Estimates for ideal, clean interfaces

NiB(111)/WS2(0001) junction by ML-estimated r2SCAN+rVV10 (remark: this method failed a lab check: work of separation) => interface separation energy 0.36 J/m^2
NbGe2(10-10)/PaIr3(100) junction by ML-estimated r2SCAN+rVV10 => interface separation energy 4.26 J/m^2
TlF3(101)/BaNiF6(10-10) junction by ML-estimated r2SCAN+rVV10 => interface separation energy 0.3 J/m^2
MgAu(100)/YGa2(10-11) junction by ML-estimated r2SCAN+rVV10 => interface separation energy 2.16 J/m^2
Fm-3m LaH2(111) on I4/mcm TlInTe2(110) by ML-estimated r2SCAN+rVV10 (remark: this method failed a lab check: work of separation) => interface separation energy 1.55 J/m^2
Fm-3m Th(110) on F-43m InP(100) by ML-estimated r2SCAN+rVV10 (remark: this method failed a lab check: work of separation) => interface separation energy 3.08 J/m^2
LuRh2(100)/KF(100) junction by ML-estimated r2SCAN+rVV10 (remark: this method failed a lab check: work of separation) => interface separation energy 0.98 J/m^2
C2/m Al2O3(100) on Pm-3m TlBr(110) by ML-estimated r2SCAN+rVV10 => interface separation energy 0.51 J/m^2
Fm-3m Pd(100) on P-3m1 CaMg2As2(10-11) by ML-estimated r2SCAN+rVV10 (remark: this method failed a lab check: work of separation) => interface separation energy 2.03 J/m^2
YPt3(110)/Pt3Si(10-1) junction by ML-estimated r2SCAN+rVV10 => interface separation energy 3.82 J/m^2
Ia-3 Lu2O3(110) on Pm-3m TlCl(110) by ML-estimated r2SCAN+rVV10 => interface separation energy 1.07 J/m^2
PtSi(011)/fcc Co(111) junction by ML-estimated r2SCAN+rVV10 => interface separation energy 3.35 J/m^2
YPt3(100)/BaZrO3(110) junction by ML-estimated r2SCAN+rVV10 (remark: this method failed a lab check: work of separation) => interface separation energy 1.45 J/m^2
Ta2C(0001)/TmIn3(110) junction by ML-estimated r2SCAN+rVV10 => interface separation energy 3.11 J/m^2
Ti(0001)/SrMg2N2(10-11) junction by ML-estimated r2SCAN+rVV10 (remark: this method failed a lab check: work of separation) => interface separation energy 1.62 J/m^2
VB(001)/WSe2(0001) junction by ML-estimated r2SCAN+rVV10 (remark: this method failed a lab check: work of separation) => interface separation energy 0.97 J/m^2